Formula, Space group, System, Method, Remark, Result
NiGa15Mg4, P4/mmm, -, ML-r2SCAN meta-GGA, -, predicted band gap 0.00 eV
lithium peroxide, C2/m, substitutional Cl impurity at the O site, ML-HSE06 hybrid DFT, further charges may be stable, transition level above valence band (0/-1) 2.49 eV
Zn4HfN4, Pnma, "neutral N vacancy, μ_N at the N-rich limit", ML-r2SCAN meta-GGA, -, formation energy 1.85 eV
film of Ti2AlC(0001) (P63/mmc) on LaNbO4(22-1) (C2/c), -, -, ML-r²SCAN+rVV10 with HSE06 band edges, this method failed a lab check, electron barrier 0.74 eV
PtSn–GaN(10-10) interface, -, -, ML-r2SCAN meta-GGA, -, interface energy 1.69 J/m²
amorphous Mg38Zn29In22Sn11 oxide, -, -, ML-r²SCAN+rVV10, a learned potential made the glass, formation energy -2.08 eV/atom
melt-quenched amorphous P2O5-TiO2 (molar ratio 37.9:62.1), -, -, ML-r2SCAN meta-GGA, a learned potential made the glass, static dielectric constant 11.7
Al0.5625In0.4375As/In0.1875Al0.8125As0.75Sb0.25 heterostructure (substrate: GaAs(001)), -, -, ML-HSE06 + SOC, this method failed a lab check, electron barrier from the first layer into the second -0.09 eV
Mg2HfFe4, Cmmm, -, ML-r2SCAN meta-GGA, -, plasma frequency 4.07 eV
rock salt-type SrO(001) with a Bi(0001) overlayer, -, -, ML-r²SCAN+rVV10 with HSE06 band edges, -, electron barrier 3.16 eV
Li in the Cu matrix (T = 400 K), -, -, ML-r2SCAN meta-GGA, -, free energy of segregation to grain boundaries -0.28 eV
HfTa2O7, C2/m, -, ML-r²SCAN+U, -, electronic permittivity 4.44
BaPd5Zn7, Imm2, -, ML-r2SCAN meta-GGA, -, formation energy -0.45 eV per atom
CuF2, C2/m, (10-1) surface, ML-r2SCAN meta-GGA, -, ionization potential 7.33 eV
Zr4TiGe3, I4/mcm, -, ML-r2SCAN meta-GGA, -, shear modulus 74 GPa
C6H10N2O4, Ibam, "(100) surface, from the bulk band edges", ML-r2SCAN meta-GGA, -, ionization potential 5.97 eV